Machine-learning estimates, not calculations

Crystal  Method  Remark  Work of separation [J/m2]
P-4m2 AlGaAs2(112) [zincblende (110)] on Pnma SrZrO3(001)  estimated r2SCAN+rVV10  -  1.58
tetragonal YB4(100)/rhombohedral Sb2Te2Se(0001)  estimated r2SCAN+rVV10  this method failed a lab check: work of separation  1.52